Estimated by a model fitted to DFT

Task: estimate the ML-estimated HSE result for the (Fe_Ga + Hf_Ga) complex in α-gallium mononitride.
Answer: binding energy (positive if they attract) (between neutral defects) 1.14 eV

Task: estimate the ML-predicted HSE result for the (Bi_Si + Be_i) complex in 4H-carborundum.
Answer: binding energy (positive if they attract) (Fermi level at the valence band's top) -0.87 eV

Task: estimate the ML-predicted HSE result for the (Sn_Hf + K_i) complex in monoclinic hafnium(IV) oxide in P2_1/c.
Answer: binding energy (positive if they attract) (between neutral defects) 1.27 eV

Task: estimate the ML-predicted HSE result for the (Al_Zr + Mn_Zr) complex in monoclinic zirconium(IV) oxide.
Answer: binding energy (positive if they attract) (between neutral defects) 0.69 eV

Task: estimate the ML-HSE result for the (Ca_In + Sn_In) complex in bixbyite diindium trioxide in Ia-3.
Answer: binding energy (positive if they attract) (Ca_In(-1) + Sn_In(+1) → Ca_In–Sn_In(0)) 0.47 eV

Task: estimate the surrogate HSE result for the (As_Ge + Be_i) complex in diamond-cubic germanium.
Answer: binding energy (positive if they attract) (Fermi level at mid-gap) 0.4 eV

Q: What does estimated HSE give for the (Ta_Al + Na_i) complex in alpha-aluminum(III) oxide?
A: The binding energy (positive if they attract) (between neutral defects) is 1.78 eV.

Q: What does ML-HSE give for the (F_Si + C_i) complex in diamond cubic elemental silicon in Fd-3m?
A: The binding energy (positive if they attract) (F_Si(0) + C_i(0) → F_Si–C_i(0)) is 3.22 eV.

Task: estimate the ML-predicted HSE result for F on O's site next to interstitial Li in beta-Ga2O3 in C2/m.
Answer: binding energy (positive if they attract) (Fermi level at the host's own trapped hole's level) -0.39 eV

Q: What does ML-predicted HSE give for the (In_Ga + Sc_Ga) complex in zinc-blende gallium monoarsenide in F-43m?
A: The binding energy (positive if they attract) (In_Ga(0) + Sc_Ga(0) → In_Ga–Sc_Ga(0)) is -0.01 eV.